Estimated by a model fitted to DFT

formula	method	remark	interfacial work of separation [J/m²]
Co2B(101) (I4/mcm)/Na2O(110) (Fm-3m) stack	ML-estimated r²SCAN+rVV10	this method failed a lab check: work of separation	1.62
W(110) (Pm-3n)/ZrO2(100) (P42/nmc) stack	ML-estimated r²SCAN+rVV10	this method failed a lab check: work of separation	2.62
Ag(111) (Fm-3m)/MoSe2(0001) (P63/mmc) stack	ML-estimated r²SCAN+rVV10	this method failed a lab check: work of separation	0.78
CaI2(0001) (P-3m1)/CuCl(110) (F-43m) stack	ML-estimated r²SCAN+rVV10	-	0.2
TaN(100) (Fm-3m)/ZnAl2Te4(100) (I-4) stack	ML-estimated r²SCAN+rVV10	this method failed a lab check: work of separation	0.53
Pb(111)/TiO2(001) (anatase structure)	ML-estimated r²SCAN+rVV10	this method failed a lab check: a work of adhesion's change between two substrates	0.54
Sn(100)/MoN(10−11) (δ-MoN type)	ML-estimated r²SCAN+rVV10	this method has passed no lab check, and failed one on pairs that react	1.95
MgO2H2(0001) (P-3m1)/InSb(111)A (F-43m) stack	ML-estimated r²SCAN+rVV10	-	0.3